# Predictions of a model fitted to DFT for real and hypothetical materials

Q: What does ML-r2SCAN+rVV10 with HSE06 band edges give for RbLaSe₂(10-14) covered by Sr₃GeO(100)?
A: The VBO (film relative to the substrate) is 2.73 eV.

Q: What does ML-r2SCAN+rVV10 with HSE06 band edges give for rhombohedral Al₂O₃(0001) covered by hexagonal CuI(0001)A, coincidence cell 2?
A: The VBO (film relative to the substrate) is 2.41 eV.

Task: estimate the ML-r2SCAN+rVV10 with HSE06 band edges result for Pbcn Rh2O3(010) on I-42d CuInS2(110).
Answer: VBO (film relative to the substrate) -0.40 eV

Q: What does ML-r2SCAN+rVV10 with HSE06 band edges give for KHoS₂(0001) covered by Li₃Sb(110) (remark: 4f levels left out)?
A: The VBO (film relative to the substrate) is -0.33 eV.

Q: What does ML-r2SCAN+rVV10 with HSE06 band edges give for Ba₄Ta₂O₉(0001) covered by TiO₂(100) [P4₂/mnm]?
A: The VBO (film relative to the substrate) is -2.33 eV.

Q: What does ML-r2SCAN+rVV10 with HSE06 band edges give for P42/nmc ZrO2(101) on Pm-3m BaSnO3(100)?
A: The VBO (film relative to the substrate) is -0.47 eV.

Q: What does ML-r2SCAN+rVV10 with HSE06 band edges give for SnF₃(110) covered by BP(111)B?
A: The VBO (film relative to the substrate) is 1.74 eV.

Task: estimate the ML-r2SCAN+rVV10 with HSE06 band edges result for AgAlO₂(10-10) covered by Ba₃As₂O₈(01-12).
Answer: VBO (film relative to the substrate) -1.37 eV

Q: What does ML-r2SCAN+rVV10 with HSE06 band edges give for Na₂HgO₂(001) covered by rhombohedral BaTiO₃(11-20)?
A: The VBO (film relative to the substrate) is -1.22 eV.

Q: What does ML-r2SCAN+rVV10 with HSE06 band edges give for InP(111)B covered by SnS₂(0001)?
A: The VBO (film relative to the substrate) is -1.69 eV.

Task: estimate the ML-r2SCAN+rVV10 with HSE06 band edges result for Sr₄As₂O(001) covered by SnF₄(001).
Answer: VBO (film relative to the substrate) -5.35 eV

Q: What does ML-r2SCAN+rVV10 with HSE06 band edges give for P4/nmm AgLaOS(001) on P-3m1 Er2O2Se(0001) (remark: 4f levels left out)?
A: The VBO (film relative to the substrate) is 0.03 eV.

Q: What does ML-r2SCAN+rVV10 with HSE06 band edges give for GaAs(110) covered by NaMgF₃(001)?
A: The VBO (film relative to the substrate) is -6.46 eV.

Q: What does ML-r2SCAN+rVV10 with HSE06 band edges give for Pnnm In4Se3(100) on R-3m RbTbSe2(0001) (remark: 4f levels left out)?
A: The VBO (film relative to the substrate) is -0.01 eV.

Q: What does ML-r2SCAN+rVV10 with HSE06 band edges give for RbYS₂(10-14) covered by SrF₂(111)?
A: The VBO (film relative to the substrate) is -4.49 eV.

Q: What does ML-r2SCAN+rVV10 with HSE06 band edges give for Zr₃GeO₈(001) covered by RbMnF₃(100)?
A: The VBO (film relative to the substrate) is 1.36 eV.

Task: estimate the ML-r2SCAN+rVV10 with HSE06 band edges result for TiP₂S₆(100) covered by RuS₂(100).
Answer: VBO (film relative to the substrate) 0.55 eV

Task: estimate the ML-r2SCAN+rVV10 with HSE06 band edges result for monoclinic Ga₂O₃(100) covered by CdCN₂(01-12).
Answer: VBO (film relative to the substrate) 1.88 eV

Q: What does ML-r2SCAN+rVV10 with HSE06 band edges give for Immm RbO(011) on F-43m ZnS(110)?
A: The VBO (film relative to the substrate) is 2.74 eV.

Q: What does ML-r2SCAN+rVV10 with HSE06 band edges give for tetragonal BaTiO₃(100) covered by cubic GaN(110)?
A: The VBO (film relative to the substrate) is 1.05 eV.

Task: estimate the ML-r2SCAN+rVV10 with HSE06 band edges result for InP(110) covered by RbF(100).
Answer: VBO (film relative to the substrate) -3.95 eV

Task: estimate the ML-r2SCAN+rVV10 with HSE06 band edges result for Sr₂Nb₂O₇(010) covered by PbS(110).
Answer: VBO (film relative to the substrate) 3.20 eV

Task: estimate the ML-r2SCAN+rVV10 with HSE06 band edges result for SrMg₂Sb₂(0001) covered by Zn₂SnO₄(101) [spinel (111)].
Answer: VBO (film relative to the substrate) -2.93 eV

Q: What does ML-r2SCAN+rVV10 with HSE06 band edges give for GaAs(111)B covered by SrHCl(001)?
A: The VBO (film relative to the substrate) is -2.38 eV.